Machine-learning estimates, not calculations

## 4H-SiC (space group P63mc), Sc on Si's site next to interstitial Na
ML-estimated HSE results
remark: shallow levels aren't counted
(1+/0) defect level above the top of the valence band: 0.13 eV

## wurtzite beryllium monoxide (space group P6<sub>3</sub>mc), La–K defect pair (La<sub>Be</sub>–K<sub>i</sub>)
ML-estimated HSE results
remark: shallow levels aren't counted
(0/2-) defect level above the top of the valence band: 9.04 eV